compound, symmetry, functional, Young's modulus [GPa]
Cu3WTe4, P-43m, ML-r2SCAN+rVV10, 48
Hf5GaGe3, P63/mcm, ML-r2SCAN, 219
Zn4Ni6Ir4Pt3, P4/mmm, ML-r2SCAN, 247
Mn2PdZr9, P4/mmm, ML-r2SCAN, 108